Q: What does ML-r²SCAN give for Mn₃FeRh₁₂ (space group P4/mmm, no. 123)?
A: The plasma frequency is 4.5 eV.

Task: estimate the ML-r²SCAN result for LaRhAs₂ (space group Cmcm, no. 63).
Answer: plasma frequency 3.6 eV

Task: estimate the ML-r²SCAN result for Ti₂PtC (space group R3̄m, no. 166).
Answer: plasma frequency 4.5 eV

Q: What does ML-r²SCAN give for LaYMg₄In₂Pd₈ (space group Pmmn, no. 59)?
A: The plasma frequency is 4.4 eV.

Q: What does ML-r²SCAN give for Ir₄Pd₅ (space group I4/mmm, no. 139)?
A: The plasma frequency is 5.4 eV.

Q: What does ML-r2SCAN, from the Fermi surface give for titanium monosilicide (TiSi) (space group Cmcm, no. 63)?
A: The mean plasma frequency is 3.1 eV.

Q: What does ML-r²SCAN give for CaPd₂Ag₄ (space group I4/mmm, no. 139)?
A: The plasma frequency is 5.1 eV.

Task: estimate the ML-r²SCAN result for CaNiPdAs₂ (space group I4̄m2, no. 119).
Answer: plasma frequency 4.6 eV

Q: What does ML-r²SCAN give for Nb₁₂RhAu₃ (space group Pmmm, no. 47)?
A: The plasma frequency is 2.5 eV.

Q: What does ML-r2SCAN+rVV10 give for InSn₂S₃ (space group Immm, no. 71)?
A: The plasma frequency is 3.4 eV.

Task: estimate the ML-r²SCAN result for ScIr₄Al₃ (space group P4/mmm, no. 123).
Answer: plasma frequency 3.4 eV

Task: estimate the ML-r²SCAN result for Hf₄MgInB₆ (space group P6/mmm, no. 191).
Answer: plasma frequency 3.7 eV